Neural-network predictions for materials that may not exist.

With ML-r²SCAN+rVV10 with HSE06 band edges, we obtain for substitutional Li on the Mg site in ordered Mg0.5Zn0.5SnAs2 (I-4, tetragonal) (in the growth that favours it most) (remark: further charges may be stable) an energy of defect formation with the Fermi level at the gap centre of 0.50 eV.